# Surrogate-model predictions for possibly hypothetical materials (not simulated directly)

Formula & Space group & Method & Result \\
\hline
Na2CdCl4 & I4/mmm & ML-r2SCAN and r2SCAN+rVV10 & electronic permittivity 2.73 \\
Sr2ScMoO6 & C2/m & ML-HSE & electronic permittivity 4.72 \\
YAgSSe & No. 4 & ML-r2SCAN and r2SCAN+rVV10 & electronic permittivity 7.46 \\
Sr2Mn6WO14 & No. 87 & ML-r2SCAN+U and HSE06 & electronic permittivity 5.22 \\
Tb3Dy3Al2Ni2O14 & No. 173 & ML-HSE & electronic permittivity 3.88 \\
Mg2TiO4 & No. 65 & ML-HSE & electronic permittivity 3.54 \\
AlBO3 & R-3c & ML-HSE06, on the structure from r2SCAN+U & electronic permittivity 2.98 \\
Zn4CdGe2Se2S7 & No. 186 & ML-r²SCAN & electronic permittivity by r2SCAN 6.07 \\
Ba(SH)Cl & Pnma & ML-r²SCAN & electronic permittivity 3.16 \\
Sr3ScAlO6 & R-3c & ML-HSE & electronic permittivity 3.51 \\
Na2Si2O5 & Pbam & ML-r²SCAN & electronic permittivity 2.31 \\
Ag2Mg(NO3)4 & No. 22 & ML-HSE & electronic permittivity 2.60 \\
Hg2Be3F10 & No. 12 & ML-HSE & electronic permittivity 2.30 \\
K2Rb4Mo3I12O42 & No. 15 & ML-r2SCAN and r2SCAN+rVV10 & electronic permittivity 3.63 \\
Y5Ru2O12 & No. 12 & ML-HSE & electronic permittivity 5.04 \\
KPbIO6 & No. 149 & ML-HSE & electronic permittivity 3.09 \\
In2TeSe4 & I4/m & ML-r2SCANh & electronic permittivity 8.4 \\
Sr3Sn2Se5 & No. 5 & ML-r²SCAN & electronic permittivity by r2SCAN 8.5 \\
Ba3In2(AsS4)4 & No. 14 & ML-HSE & electronic permittivity 5.00 \\
BiAl2O5 & Pnma & ML-HSE & electronic permittivity 4.29 \\
BaZnBiO6 & No. 149 & ML-HSE & electronic permittivity 4.08 \\
RbHg(NO2)3 & No. 146 & ML-r²SCAN & electronic permittivity 2.90 \\
Fr3Cs9Ba6Ca2Cl28 & Pmm2 & ML-r2SCAN and r2SCAN+rVV10 & electronic permittivity 2.53 \\
Cd2Sn3O8 & C2/m & ML-r²SCAN & electronic permittivity 3.96 \\